Estimated by a model fitted to DFT

{"compound": "Cs(111) on hexagonal CdS(0001)A", "method": "ML-r2SCAN+rVV10", "remark": "this method failed a lab check: work of separation", "work of interfacial separation [J m-2]": 1.08}
{"compound": "Pnnm OsP2(010) on Fm-3m LiCl(100)", "method": "ML-r2SCAN+rVV10", "work of interfacial separation [J m-2]": 0.31}
{"compound": "Pm-3m YZn(100) on Cmcm ZrSi(010)", "method": "ML-r2SCAN+rVV10", "work of interfacial separation [J m-2]": 2.7}
{"compound": "IrGe(101) on MnPd(101)", "method": "ML-r2SCAN+rVV10", "work of interfacial separation [J m-2]": 2.97}
{"compound": "TmAu(100) on BaS3(001)", "method": "ML-r2SCAN+rVV10", "remark": "this method failed a lab check: work of separation", "work of interfacial separation [J m-2]": 3.33}
{"compound": "HfSi2(010) on RuB2(110)", "method": "ML-r2SCAN+rVV10", "work of interfacial separation [J m-2]": 3.32}
{"compound": "CuTe(001) on SrMg2N2(0001)", "method": "ML-r2SCAN+rVV10", "remark": "this method failed a lab check: work of separation", "work of interfacial separation [J m-2]": 0.57}
{"compound": "Cmcm ScSi(010) on Cc Cu2SnS3(010)", "method": "ML-r2SCAN+rVV10", "remark": "this method failed a lab check: work of separation", "work of interfacial separation [J m-2]": 2.05}
{"compound": "Fm-3m YSe(100) on C2/c SrGa4O7(110)", "method": "ML-r2SCAN+rVV10", "remark": "this method failed a lab check: work of separation", "work of interfacial separation [J m-2]": 1.63}
{"compound": "InGaP2(112) [zincblende (110)] on LaScO3(100)", "method": "ML-r2SCAN+rVV10", "work of interfacial separation [J m-2]": 1.37}
{"compound": "Fm-3m Pb(100) on Pm-3m YPt3(111)", "method": "ML-r2SCAN+rVV10", "work of interfacial separation [J m-2]": 2.16}
{"compound": "Zr9S2(001) on Nb5Si3(100)", "method": "ML-r2SCAN+rVV10", "work of interfacial separation [J m-2]": 3.95}
{"compound": "Pt(111)/β-YF3-type YF3(001) interface", "method": "ML-r2SCAN+rVV10", "remark": "this method failed a lab check: a work of adhesion's change between two substrates", "work of separation (WoS) [J m-2]": 0.64}
{"compound": "Pa-3 PtP2(100) on Fm-3m Ba2MgWO6(100)", "method": "ML-r2SCAN+rVV10", "work of interfacial separation [J m-2]": 1.59}
{"compound": "Pbcn W2C(010) on Cmcm YGe3(010)", "method": "ML-r2SCAN+rVV10", "work of interfacial separation [J m-2]": 3.39}
{"compound": "LaRh2(110) on Pt3Si(10-1)", "method": "ML-r2SCAN+rVV10", "work of interfacial separation [J m-2]": 4.09}
{"compound": "A15 W(100) on ZrH2(101)", "method": "ML-r2SCAN+rVV10", "work of interfacial separation [J m-2]": 3.57}
{"compound": "P63/mcm Hf5Si3(0001) on I4/mmm In(101)", "method": "ML-r2SCAN+rVV10", "work of interfacial separation [J m-2]": 2.48}
{"compound": "Fd-3m Ge(100) on P63/mmc BN(0001)", "method": "ML-r2SCAN+rVV10", "work of interfacial separation [J m-2]": 0.29}
{"compound": "Nb3Sn(100) on Cu2ZnSnS4(001)", "method": "ML-r2SCAN+rVV10", "remark": "this method failed a lab check: work of separation", "work of interfacial separation [J m-2]": 2.88}
{"compound": "TaRu(110) on AgInO2(01-12)", "method": "ML-r2SCAN+rVV10", "remark": "this method failed a lab check: work of separation", "work of interfacial separation [J m-2]": 3.25}
{"compound": "CuAl2(211) on LiTl(100)", "method": "ML-r2SCAN+rVV10", "work of interfacial separation [J m-2]": 1.45}
{"compound": "AuZn(100) on CdP2(010)", "method": "ML-r2SCAN+rVV10", "remark": "this method failed a lab check: work of separation", "work of interfacial separation [J m-2]": 1.32}
{"compound": "InSe(0001) (P-6m2) on Ba2HfS4(001)", "method": "ML-r2SCAN+rVV10", "work of interfacial separation [J m-2]": 0.3}
{"compound": "TaRu(110) on VNi3(112)", "method": "ML-r2SCAN+rVV10", "work of interfacial separation [J m-2]": 5.27}
{"compound": "P63/mmc Ru(0001) on I-4 InPS4(100)", "method": "ML-r2SCAN+rVV10", "remark": "this method failed a lab check: work of separation", "work of interfacial separation [J m-2]": 1.94}
{"compound": "SrTiO3(100) on AgScSe2(10-14)", "method": "ML-r2SCAN+rVV10", "work of interfacial separation [J m-2]": 0.98}
{"compound": "P6/mmm ThNi2(10-10) on Pm-3m ZrRu(110)", "method": "ML-r2SCAN+rVV10", "work of interfacial separation [J m-2]": 4.31}
{"compound": "Re(0001) on GaAs(111)B", "method": "ML-r2SCAN+rVV10", "remark": "this method failed a lab check: work of separation", "work of interfacial separation [J m-2]": 2.71}
{"compound": "P4/mbm V3B2(201) on Pm-3m Pd3Sn(100)", "method": "ML-r2SCAN+rVV10", "work of interfacial separation [J m-2]": 4.27}
{"compound": "CrSb(10-10) on ZrRu(111)", "method": "ML-r2SCAN+rVV10", "work of interfacial separation [J m-2]": 3.14}
{"compound": "CaAg(010) on BaCu2S2(001)", "method": "ML-r2SCAN+rVV10", "remark": "this method failed a lab check: work of separation", "work of interfacial separation [J m-2]": 1.94}